Properties predicted by machine learning for possibly hypothetical materials

With ML-r2SCAN+rVV10, we obtain for the (100) surface plane of Nb2N3 (P-4m2, no. 115) a surface energy of 2.13 J/m². Calculations on NbIr3 (111)/BiNbO4 (010) with ML-r2SCAN+rVV10 with HSE06 band edges (remark: this method failed a lab check) yield a barrier height ΦBn of 1.57 eV. With ML-r²SCAN, we obtain for K3Na3Li9YbP2O14 (C2/m, no. 12) an ε∞ of 2.67. With ML-r2SCAN+rVV10, we obtain for IrGe (001)/cubic CdSe (110) (remark: this method failed a lab check) a work of separation of 1.00 J/m². With ML-r²SCAN, we obtain for Hf5Th4Al2Tl2CN5 (P4/nmm, no. 129) a B0 of 132 GPa. With ML-HSE, we obtain for CaTiO3 (I4/mcm) an ε∞ of 5.04. Calculations on IrTaO4 (I41md, no. 109) with ML-r2SCAN+U (remark: without LO-TO splitting) yield a highest-frequency Γ mode without LO–TO splitting of 849 1/cm. With ML-r²SCAN, we obtain for a dilute Ge solute in Co (Fm-3m) a dissolution energy from the elemental solute of -0.37 eV. Calculations on non-crystalline Ge14Sb47Se31Si8 with ML-r2SCAN+rVV10 (remark: a learned potential made the glass) yield a formation energy relative to the pure elements of -0.04 eV per atom. With ML-r²SCAN, we obtain for BaCa2Al8In14Fe7 (Pmmm, no. 47) a plasma frequency ωp of 2.07 eV. Calculations on Na (110) on MgB2 (10−11) with ML-r2SCAN+rVV10 (remark: this method failed a lab check) yield a work of separation of 1.06 J/m². Calculations on Zr2W (Fm-3m, no. 225) with ML-r²SCAN yield a B0 of 134 GPa. Calculations on In0.9375Al0.0625As0.9375Sb0.0625/GaSb on InP(001) with ML-HSE06 + spin-orbit coupling (remark: this method failed a lab check) yield a band offset CBM(second layer) − CBM(first layer) of 0.97 eV. Calculations on HoAuSn (110)/In2O3 (110) with ML-r2SCAN+rVV10 (remark: this method failed a lab check) yield a work of separation of 2.25 J/m². With ML-r2SCAN with hybrid band edges, we obtain for the a-YTmO3/4H-SiC insulator-semiconductor interface (remark: a learned potential made the glass; this method failed a lab check; 4f levels left out) a ΔEc (barrier for electrons) of -0.08 eV. With ML-HSE06 + spin-orbit coupling, we obtain for the interface of InxAl1−xP (x = 0.625) with Al0.625Ga0.375P0.5Sb0.5, strained to InP (001) (remark: this method failed a lab check) a band offset VBM(first layer) − VBM(second layer) of -0.55 eV. Calculations on non-crystalline As21Ge21Se15Si43 with ML-r2SCAN+D3 (remark: a learned potential made the glass) yield an energy of formation (E_form) of -0.14 eV per atom. With ML-r²SCAN, we obtain for a neutral Se vacancy in NaTi6Se4 (Cmcm) (Se-rich) an E_form of 3.98 eV. With ML-r2SCAN+U, we obtain for NiTiTeO6 (P-31c, no. 163) a hole eff. mass of 4.4 m₀. With ML-r2SCAN+rVV10, we obtain for Fd-3m LiZn(111) on P21/c HfO2(11-1) (remark: this method failed a lab check) a work of separation of 0.93 J/m². Calculations on single-layer arsenene contacted by IrO2 (110) with ML-r2SCAN+rVV10 yield an ideal work of separation (unrelaxed) of 2.10 J/m². With ML-r2SCAN+rVV10, we obtain for non-crystalline Hf0.74La0.14Y0.12O1.87 (remark: a learned potential made the glass) a modulus of elasticity of 131 GPa. With ML-r²SCAN, we obtain for RbPaPuO6 (P-1) a B0 of 60 GPa. Calculations on the (112) surface plane of Sc2LuGa2 (P4/nmm, no. 129) with ML-RPBE yield a ΔE_N (RPBE) of -2.39 eV. With ML-r2SCAN with HSE06 band edges, we obtain for the NiP3/AlN (10-10) interface (remark: this method failed a lab check) a barrier height ΦBn of 2.32 eV. Calculations on the interface of In0.5Ga0.5As0.9375Sb0.0625 with Al0.875Ga0.125As0.75Sb0.25, strained to GaAs0.3125Sb0.6875 (001) with ML-HSE06 + spin-orbit coupling (remark: this method failed a lab check) yield a band offset VBM(first layer) − VBM(second layer) of 0.17 eV. With ML-r2SCAN+rVV10, we obtain for C16H18O3 (P21, no. 4) a hole eff. mass of 11.1 m₀. With ML-HSE06 + spin-orbit coupling, we obtain for the interface of ZnxCd1−xSe (x = 0.25) with Al0.3125Ga0.6875As0.875P0.125, strained to GaAs (110) (remark: this method failed a lab check) a band offset VBM(first layer) − VBM(second layer) of -0.44 eV. Calculations on CdGa4Sb4Te (R3m, no. 160) (at 300 K) with ML-r2SCAN+rVV10 yield a κ_lat without phonon-isotope scattering of 9.1 W/m·K. With ML-r²SCAN, we obtain for crystalline TaZrC2/a-Al2O3, with 4.5 interfacial O atoms per nm² (remark: a learned potential made the glass; this method failed a lab check) a gate electrode EWF of 3.79 eV. With ML-r²SCAN, we obtain for the (021) surface plane of Sr4SiN4 (C2/c, no. 15) a surface energy of 0.83 J/m². Calculations on Mn9Al8In4Cu3 (P63/mmc) with ML-r²SCAN yield a plasma frequency ωp of 2.37 eV.